# Predictions of a model fitted to DFT for real and hypothetical materials

## a-Bi2O3–ZrO2–HfO2 (32.5 mol% Bi2O3, 50.3 mol% ZrO2, 17.2 mol% HfO2)
ML-r2SCAN+rVV10 results
remark: a learned potential made the glass
gravimetric density: 7.6 g/cm3

## (100) YRuRhGe2 surface (I-4m2, #119)
ML-r2SCAN results
E_surf: 1.6 J/m²

## a-SiO2–Sc2O3–MgO (80.2 mol% SiO2, 7 mol% Sc2O3, 12.8 mol% MgO)
an ML model of a learned potential results
specific mass: 2.4 g/cm3

## single-layer BiOBr/In (001) interface
ML-r2SCAN+rVV10 results
unrelaxed W_sep: 0.3 J/m²

## a-Ge8Si8As12Te72 (at.%)
an ML model of a learned potential results
specific mass: 5.2 g/cm3

## SrPt2Sc2 (P4/nmm, #129)
ML-r2SCAN results
intraband plasma frequency: 2.9 eV

## KTa0.25Nb0.75O3/SrHf0.75Sn0.25O3 on Ca0.5Pb0.5Zr0.5Sn0.5O3(001)
an ML model of a dielectric-dependent hybrid+SOC results
remark: this method failed a lab check
valence band discontinuity ΔE_v (positive if higher in the first layer): 0.7 eV

## amorphous SiO2/HfO2 with an oxide layer of 75% Sr and 25% Sm
ML-r2SCAN results
remark: a learned potential made the glass; this method failed a lab check; the HfO2 is largely crystalline
threshold-voltage change (ΔV_TH): -1.03 V